Estimates for ideal, clean interfaces

crystal & functional & interface separation energy [J/m^2] \\
\hline
Pb(110) [Fm-3m] grown on ScNi2(110) [Fd-3m] & surrogate r²SCAN+rVV10 & 2.33 \\